Estimated by a model fitted to DFT

* Ge [Fd-3m], Mn interstitial carrying total charge +1, diamond-cubic: estimated r2SCAN migration enthalpy 0.34 eV
* zinc-blende ZnTe, Si on Zn's site next to interstitial Cu: estimated HSE06 (remark: shallow levels aren't counted) transition level above valence band (+3/+1) 0.69 eV
* monoclinic HfO2 [P21/c], Ag atom occupying a Hf site next to a Na atom at an interstitial site: estimated HSE06 binding energy (positive if they attract) (between neutral defects) 5.53 eV
* α-Al2O3, first-neighbour pair formed by Na at an interstitial site and W substituting for Al: ML-estimated HSE06 complex binding energy for total charge +1 0.26 eV
* TiSi2, Au_Ti bound to a nearest-neighbour Ti vacancy, C54: ML-estimated r2SCAN migration energy 4.7 eV
* 4H-SiC [P63mc], Cr at a C site next to Ti substituting for Si: surrogate HSE06 (remark: shallow levels aren't counted) -1/-2 charge-state transition energy above the VBM 3.11 eV
* α-SnO [P4/nmm], zirconium atom occupying a tin site next to interstitial chromium: ML-predicted HSE06 binding energy (positive if they attract) (Zr_Sn(0) + Cr_i(+3) → Zr_Sn–Cr_i(+3)) 0.18 eV
* wurtzite BeO [P63mc], Li_Be-Sr_Be complex: ML-estimated HSE06 binding energy associated with Li_Be(0) + Sr_Be(+2) → Li_Be–Sr_Be(+2) 0.82 eV
* HfZrO4 [Pc], nearest-neighbor pair of an O_i interstitial and a Be_i interstitial, an ordered alloy: ML-estimated HSE06 (remark: shallow levels aren't counted) ε(+3/+2) referenced to the valence band edge 0.43 eV
* rock-salt MgO, Ti on Mg's site next to interstitial Cu: estimated HSE06 complex binding energy with E_F at mid-gap -0.11 eV
* sphalerite (ZnS), K on Zn's site next to a vacancy of Zn: ML-estimated HSE06 binding energy (positive if they attract) (between neutral defects) 1.67 eV
* C, +1 state of diffusing Zr interstitials, diamond-cubic: estimated r2SCAN migration barrier 2.4 eV
* monoclinic ZrO2, first-neighbour pair formed by W on the Zr sublattice and the P_O substitutional defect: ML-estimated HSE06 (remark: shallow levels aren't counted) +1/0 ionization level above the VBM 3.41 eV
* w-AlN, complex of the Ca-on-Al substitution and Ta substituting for Al at nearest-neighbour separation: ML-HSE06 neutral binding energy 4.08 eV
* wurtzite GaN [P63mc], nearest-neighbour pair of Fe on the Ga sublattice and one Ba atom in place of a host Ga atom: surrogate HSE06 complex binding energy, Ba_Ga(0) + Fe_Ga(0) → Ba_Ga–Fe_Ga(0) 0.44 eV
* hexagonal La2O3, N occupying one O site and an extra K atom between lattice sites side by side: estimated HSE06 (remark: shallow levels aren't counted) transition level above valence band (+1/0) 2.08 eV
* cubic BN, La on B's site next to Sn on B's site: ML-HSE06 (remark: shallow levels aren't counted) ε(+1/-1) − E_V 4.97 eV
* cubic Sc2O3, Al at a site normally held by Sc as a nearest neighbour of the Be_Sc substitutional defect: surrogate HSE06 (remark: shallow levels aren't counted) 0/-1 level, VBM-referenced 1.2 eV
* orthorhombic Si2N2O, N monovacancy as a nearest neighbour of a single Sn atom replacing Si: ML-HSE06 association energy for Sn_Si(-2) + v_N(-1) → Sn_Si–v_N(-3) 0.85 eV
* CdTe [F-43m], +2 state of mobile interstitial Sb, zinc-blende: estimated HSE06 energy barrier for diffusion (excluding formation) 0.82 eV
* cassiterite (SnO2), one Fe atom in an interstitial position paired with Cd at a site normally held by Sn at nearest-neighbour distance: ML-predicted HSE06 binding energy of the complex formed via Cd_Sn(-2) + Fe_i(+2) → Cd_Sn–Fe_i(0) 2.53 eV
* α-quartz SiO2, As at an O site beside Al replacing a Si atom: ML-estimated HSE06 binding energy (positive if they attract) (Al_Si(-1) + As_O(-1) → Al_Si–As_O(-2)) -1.19 eV
* InGaAs2 [P-4m2], interstitial Ru in charge state +1, ordered zinc-blende: ML-estimated HSE06 migration energy 0.59 eV
* 2H-WSe2 [P63/mmc], manganese substituting for tungsten paired with a phosphorus atom occupying a selenium site: ML-estimated HSE06 complex binding energy for total charge -1 -0.02 eV